Within ML-r²SCAN with HSE06 band edges, Sn incorporated on the Bi sublattice (SnBi) in tetragonal Ti2Ni2AlBi (I-42d, No. 122) (in the growth that favours it most) (remark: further charges may be stable) is found to have a formation energy in the -1 charge state with the Fermi level at the valence band maximum of 0.68 eV.
tetragonal Mg3N2 (I4/mmm, No. 139) was studied in ML-r²SCAN shifted to the HSE06 gap, where its direct absorption onset at α = 1 μm⁻¹ equals 2.55 eV.
tetragonal MgRh2Mn (P4/mmm, No. 123) was studied in ML-DFT (r2SCAN), where its interband ε2 at 1.5 eV equals 22.7.
orthorhombic Sc2NiCu4Si4 (Immm, No. 71) was studied in ML-DFT (r2SCAN), where its density of states at the Fermi level equals 0.321 per eV per atom.
Within ML-r²SCAN+rVV10, I-4 ZnIn2Te4(100) on P3221 SiO2(01-11) is found to have a minimum atom–atom distance between film and substrate of 1.94 Å.
Within ML-r²SCAN+rVV10, triclinic H13C9I5Cl4O2 (P-1, No. 2) is found to have a predicted hydrostatic deformation potential of the lowest direct gap (dE/d ln V) of 0.42 eV.
Within ML-DFT (r2SCAN), tetragonal SiCo2Al3 (P4/mmm, No. 123) is found to have an interband ε2 at 5 eV of 12.6.
orthorhombic SrCaTe2 (Cmce, No. 64) was studied in ML-r²SCAN+rVV10, where its hole mass parallel to the c-axis equals 0.39 mₑ.